tetragonal IrO₂(110) deposited on orthorhombic Sr₂SnS₄(100) / ML-r²SCAN+rVV10 (remark: this method failed a lab check) / interfacial work of separation: 1.31 J m⁻²
cubic PtSn₂(110) deposited on monoclinic HfSe₃(001) / ML-r²SCAN+rVV10 (remark: this method failed a lab check) / interfacial work of separation: 0.45 J m⁻²